Estimates, from a fitted model

Columns: ML-estimated band gap [eV]; ML-estimated ε_∞
PbNaGaS3 2.34 5.8
La1.5Ce0.5O3 2.82 4.0
Na4Mg(AsSe3)2 2.13 5.4
MoO0.63Se1.37 1.46 12
MgBiAsO 0.59 12
AsBePSn 1.38 10
K5ReN4 2.19 3.8
K3PrBr6 4.92 2.8